Machine-learning estimates, not calculations

Crystal	Symmetry	Case	Theory	Result
hexagonal gallium nitride	-	Ga-site Mg paired with Ga-site Ba	estimated HSE06	binding energy (positive if they attract) (Ba_Ga(+1) + Mg_Ga(0) → Ba_Ga–Mg_Ga(+1)) 0.81 eV
monoclinic zirconia	-	Zr-site In paired with O-site C	ML-HSE06	binding energy (positive if they attract) (C_O(+4) + In_Zr(-1) → C_O–In_Zr(+3)) 1.57 eV
diamond-cubic germanium	Fd-3m, no. 227	Co interstitial defect paired with a substitutional Si impurity	surrogate HSE06	binding energy (positive if they attract) (Si_Ge(0) + Co_i(+1) → Si_Ge–Co_i(+1)) 0.04 eV
molybdenite (molybdenum disulfide)	P6₃/mmc, no. 194	Mo vacancy paired with Mo-site Nb	ML-HSE06	binding energy (positive if they attract) (Nb_Mo(-1) + v_Mo(-2) → Nb_Mo–v_Mo(-3)) -0.64 eV
magnesium oxide (MgO)	Fm-3m, no. 225	F interstitial defect paired with O-site Te	estimated HSE06	binding energy (positive if they attract) (Te_O(+1) + F_i(-1) → Te_O–F_i(0)) 1.35 eV
monoclinic HfO2	P21/c	Nb on Hf's site next to W on Hf's site	ML-HSE06	binding energy (positive if they attract) (between neutral defects) 0.05 eV
4H-silicon carbide	-	C-site O paired with Si-site N	estimated HSE06	binding energy (positive if they attract) (between neutral defects) 3.01 eV
C	Fd-3m	Pt on C's site next to interstitial C	surrogate HSE06	binding energy (positive if they attract) (between neutral defects) 4.2 eV
ceria (CeO2)	Fm-3m	Ca on Ce's site next to W on Ce's site	surrogate HSE06	binding energy (positive if they attract) (Ca_Ce(-2) + W_Ce(+1) → Ca_Ce–W_Ce(-1)) 0.54 eV
ZB indium phosphide	-	In-site Hf paired with In-site As	ML-HSE06	binding energy (positive if they attract) (As_In(+2) + Hf_In(+1) → As_In–Hf_In(+3)) -0.52 eV
hexagonal lanthanum oxide	-	interstitial O paired with La-site Zn	ML-HSE06	binding energy (positive if they attract) (between neutral defects) 0.53 eV
cubic Y2O3	Ia-3	Mo on Y's site next to Si on Y's site	ML-predicted HSE06	binding energy (positive if they attract) (Mo_Y(-2) + Si_Y(-1) → Mo_Y–Si_Y(-3)) 0.63 eV
w-aluminum nitride	-	Al-site Y paired with Al-site Fe	ML-HSE06	binding energy (positive if they attract) (Fe_Al(0) + Y_Al(0) → Fe_Al–Y_Al(0)) 0.09 eV
α-quartz germanium dioxide	-	Ge-site Y paired with Ge-site Nb	surrogate HSE06	binding energy (positive if they attract) (Nb_Ge(+1) + Y_Ge(0) → Nb_Ge–Y_Ge(+1)) 0.61 eV
zincblende gallium phosphide	F-43m, no. 216	H interstitial defect paired with P-site Se	estimated HSE06	binding energy (positive if they attract) (between neutral defects) 2.08 eV
antiferrodistortive strontium titanate	-	Sr-site Si paired with Ti-site Sc	ML-HSE06	binding energy (positive if they attract) (Sc_Ti(-1) + Si_Sr(+2) → Sc_Ti–Si_Sr(+1)) 0.15 eV
monoclinic gallium oxide	-	Ga-site Ti paired with O-site I	surrogate HSE06	binding energy (positive if they attract) (I_O(+1) + Ti_Ga(0) → I_O–Ti_Ga(+1)) 0.04 eV
zinc-blende CdTe	F-43m	I on Te's site next to In on Cd's site	ML-predicted HSE06	binding energy (positive if they attract) (I_Te(+1) + In_Cd(+1) → I_Te–In_Cd(+2)) -0.32 eV
diamond cubic silicon	-	Na interstitial defect paired with a Cl interstitial defect	estimated HSE06	binding energy (positive if they attract) (between neutral defects) 0.6 eV
anatase titanium dioxide	I4₁/amd, no. 141	Ti-site Na paired with Ti-site La	surrogate HSE06	binding energy (positive if they attract) (La_Ti(0) + Na_Ti(+1) → La_Ti–Na_Ti(+1)) 0.51 eV
ordered Hf₀.₅Zr₀.₅O₂	Pc, no. 7	O vacancy paired with Hf-site In, an ordered alloy	surrogate HSE06	binding energy (positive if they attract) (between neutral defects) 3.95 eV
sapphire (alumina)	-	Be interstitial defect paired with Al-site Fe	ML-estimated HSE06	binding energy (positive if they attract) (between neutral defects) 3.21 eV
low quartz (silica)	-	Si-site Re paired with Si-site Li	estimated HSE06	binding energy (positive if they attract) (Fermi level at mid-gap) 3.18 eV
zircon-type hafnium silicate	-	Si-on-Hf antisite paired with Si-site Mg	estimated HSE06	binding energy (positive if they attract) (Mg_Si(+1) + Si_Hf(+1) → Mg_Si–Si_Hf(+2)) 1.45 eV
tetragonal tin monoxide	-	Fe interstitial defect paired with Sn-site Ge	ML-HSE06	binding energy (positive if they attract) (Ge_Sn(0) + Fe_i(+2) → Ge_Sn–Fe_i(+2)) 0.25 eV
wurtzite zinc oxide	-	Cu interstitial defect paired with O-site F	surrogate HSE06	binding energy (positive if they attract) (F_O(+1) + Cu_i(+1) + 2 e⁻ → F_O–Cu_i(0)) -0.36 eV
zincblende aluminum arsenide	-	Ni interstitial defect paired with a Ni interstitial defect	ML-predicted HSE06	binding energy (positive if they attract) (Ni_i(0) + Ni_i(+1) → Ni_i–Ni_i(+1)) 0.28 eV
cubic boron arsenide	F-43m, no. 216	As-site F paired with As-site C	ML-predicted HSE06	binding energy (positive if they attract) (C_As(-1) + F_As(0) → C_As–F_As(-1)) 0.49 eV
gallium antimonide-I	-	Ga-site Ti paired with a Ga-on-Sb antisite	surrogate HSE06	binding energy (positive if they attract) (Ga_Sb(-2) + Ti_Ga(+1) → Ga_Sb–Ti_Ga(-1)) 0.76 eV
2H-tungsten diselenide	P6₃/mmc, no. 194	Se-site N paired with Se-site F	surrogate HSE06	binding energy (positive if they attract) (Fermi level at mid-gap) 0.81 eV
zincblende gallium arsenide	F-43m, no. 216	Na interstitial defect paired with As-site C	ML-predicted HSE06	binding energy (positive if they attract) (C_As(-1) + Na_i(+1) → C_As–Na_i(0)) 0.25 eV
IGZO (InGaZnO₄)	P2/m, no. 10	Ga-site Sn paired with In-site Ba, an ordered alloy	ML-estimated HSE06	binding energy (positive if they attract) (Fermi level at mid-gap) 0.3 eV